Predictions of a model fitted to DFT for real and hypothetical materials (not simulated directly)

We ran an ML model of the study of a defect (r2SCAN, against HSE06's band edges) on a B interstitial defect in tetragonal Ag₂CuPSe₄ (space group I4̄, no. 82) (remark: further charges may be stable) and found that its defect formation energy at mid-gap under the most favorable growth conditions is 2.6 eV.
We ran an ML model of the study of a defect (r2SCAN+rVV10, against HSE06's band edges) on a H interstitial defect in orthorhombic HoSeBr (space group Pmmn, no. 59) (remark: further charges may be stable) and found that its defect formation energy at mid-gap under the most favorable growth conditions is 1.8 eV.
When In on the Pt site in cubic PtIn₆Ge₂O₉ (space group Fm3̄m, no. 225) (defect formation energy minimized over growth conditions) is calculated with ML-r2SCAN with HSE06 band edges (remark: further charges may be stable), the defect formation energy E^f for a mid-gap Fermi level is 2.5 eV.
When a Ru-for-O substitution in monoclinic nickel diphosphate (Ni₂P₂O₇) (space group Cc, no. 9) (defect formation energy minimized over growth conditions) is calculated with ML-r2SCAN with HSE06 band edges (remark: further charges may be stable), the defect formation energy E^f for a mid-gap Fermi level is 4.2 eV.
We ran ML-r2SCAN with HSE06 band edges on an As-for-Se substitution in triclinic ruthenium molybdenum selenide (RuMo₂Se₄) (space group P1̄, no. 2) (defect formation energy minimized over growth conditions) (remark: further charges may be stable) and found that its defect formation energy E^f for a mid-gap Fermi level is 0.7 eV.
We ran ML-r2SCAN with HSE06 band edges on the Se self-interstitial in tetragonal Be₇CoTeSe₇ (space group P4̄2₁c, no. 114) (defect formation energy minimized over growth conditions) (remark: further charges may be stable) and found that its defect formation energy E^f for a mid-gap Fermi level is 3.4 eV.
When a P-for-As substitution in orthorhombic cesium rubidium indium arsenide (CsRb₂InAs₂) (space group Ibam, no. 72) (defect formation energy minimized over growth conditions) is calculated with ML-r2SCAN+rVV10 with HSE06 band edges (remark: further charges may be stable), the defect formation energy E^f for a mid-gap Fermi level is 0.0 eV.
When a H interstitial defect in monoclinic zirconium tantalum oxide (ZrTa₂O₇) (space group C2/c, no. 15) is calculated with an ML model of the study of a defect (r2SCAN, against HSE06's band edges) (remark: further charges may be stable), the defect formation energy at mid-gap under the most favorable growth conditions is -0.2 eV.
We ran an ML model of the study of a defect (r2SCAN, against HSE06's band edges) on a N-for-O substitution in orthorhombic zinc metatitanate (ZnTiO₃) (space group Pnma, no. 62) (remark: further charges may be stable) and found that its defect formation energy at mid-gap under the most favorable growth conditions is 2.3 eV.
We ran ML-r2SCAN with HSE06 band edges on F on S's site in Zn3Se2S (space group Cc) (in the growth that favours it most) (remark: further charges may be stable) and found that its defect formation energy E^f for a mid-gap Fermi level is 1.0 eV.
We ran ML-r2SCAN with HSE06 band edges on Mo on As's site in TaRuAs (space group F-43m) (in the growth that favours it most) (remark: further charges may be stable) and found that its defect formation energy E^f for a mid-gap Fermi level is 2.4 eV.
We ran ML-r2SCAN with HSE06 band edges on Nb vacancy in Sr2InNbO6 (space group I4/m) (in the growth that favours it most) (remark: further charges may be stable) and found that its defect formation energy E^f for a mid-gap Fermi level is 3.9 eV.
When a Nb-for-Mo substitution in double perovskite Sr₂ZnMoO₆ (space group I4/m, no. 87) (defect formation energy minimized over growth conditions) is calculated with ML-r2SCAN with HSE06 band edges (remark: further charges may be stable), the defect formation energy E^f for a mid-gap Fermi level is 1.1 eV.
When a S-for-In substitution in tetragonal ordered In₀.₅Ga₀.₅P (space group P4̄m2, no. 115) (defect formation energy minimized over growth conditions) is calculated with ML-r2SCAN with HSE06 band edges (remark: further charges may be stable), the defect formation energy E^f for a mid-gap Fermi level is 2.6 eV.
We ran ML-r2SCAN with HSE06 band edges on Mg on Zn's site in Mg2ZnSe2S (space group Cmc21) (in the growth that favours it most) (remark: further charges may be stable) and found that its defect formation energy E^f for a mid-gap Fermi level is 0.0 eV.
We ran ML-r2SCAN with HSE06 band edges on Co on Al's site in Ag2Al2TeS3 (space group C2) (in the growth that favours it most) (remark: further charges may be stable) and found that its defect formation energy E^f for a mid-gap Fermi level is 0.7 eV.